Estimates, from a fitted model

Columns: ML-estimated fundamental band gap [eV]; ML-estimated static dielectric constant; ML-estimated polycrystalline bulk modulus [GPa]
MgZn4Te5 | 2.4 9.6 47.2
BaLi2SiS4 | 4.2 9.4 44.6
BaCdSiS4 | 3.7 9.8 37.7
Cs0.97K0.03EuP4O12 | 3.3 6.7 42.9
KCsCuCl4 | 1.9 5.9 16.6
Bi2Se2O | 0.64 146 62
PCr(CuTe2)2 | 0.49 16.5 45.2
C3.75Si1.25H9O2 | 6.8 3.27 8.9